# A fitted model's guesses for materials that may not exist (not first-principles results)

With ML-r2SCAN, we obtain for As1 Bi1 Ir1 [P21/c] an electronic permittivity of 28.1.

With an ML model of a dielectric-dependent hybrid + SOC, we obtain for CaSnO3/Ca0.5Pb0.5Hf0.25Ge0.75O3 on SrZr0.5Hf0.5O3(001) (remark: this method failed a lab check) an electron barrier from the first layer into the second of 0.40 eV.

Calculations on Ni6 Si1 Zn1 [P4/mmm] with ML-r2SCAN yield a plasma frequency of 4.03 eV.

Calculations on the junction between InP and CdSe0.375S0.625, (001) orientation, at the in-plane lattice constant of In0.9375Al0.0625P with ML-HSE06 + SOC (remark: this method failed a lab check) yield a hole barrier from the first layer into the second of 0.59 eV.

Calculations on Cs3CaGe2Cl9 [P-3m1] with ML-r2SCAN+rVV10 yield a hole mass of 0.68 m_e.

With ML-r2SCAN, we obtain for Al1 F1 O3 Se1(100) surface [P21/m] (from the bulk band edges) an ionization energy of 8.57 eV.

Calculations on Al2 In1 Sr5 [I4/mcm] with ML-r2SCAN yield a formation energy of -0.28 eV per atom.

Calculations on the (100) surface of Si7N [P-43m] with ML-r2SCAN yield a work function of 4.76 eV.